ML-r2SCAN+rVV10 predicts that cubic CuBr (110) grown on rhombohedral BaSiF6 (10-10) (remark: this method failed a lab check) has a work of separation per unit area of 0.2 J m-2.

ML-DFT-r2SCAN predicts that cubic K2NpO6Pa(110) in Fm-3m, No. 225 (from the bulk band edges) has an E_vac − E_VBM of 5.0 eV.

ML-r2SCAN+rVV10 gives amorphous Al65Zn22W13 oxide (remark: a learned potential made the glass) a mass density ρm of 4.4 g/cm³.

ML-DFT-r2SCAN gives Hf3TiS20 in P6/mmm (remark: without LO-TO splitting) a highest-frequency Γ mode without LO–TO splitting of 548 1/cm.

ML-r2SCAN with hybrid band edges predicts that the In0.5Ba0.5O1.07N0.12/GaN insulator-semiconductor interface (remark: a learned potential made the glass; this method failed a lab check) has a conduction-band offset (In0.5Ba0.5O1.07N0.12 minus GaN) of -0.3 eV.

ML-r2SCAN+rVV10 predicts that trigonal Ge4S5 in P-3m1, No. 164 has a B0 of 39 GPa.

ML-r2SCAN+U predicts that monoclinic AlFeNa2O4 in P2/m, No. 10 has a shear modulus of 90 GPa.

ML-r2SCAN with HSE06 band edges predicts that Ti3SiC2 on 6H-SiC(0001) (remark: this method failed a lab check) has an n-type barrier height of 0.9 eV.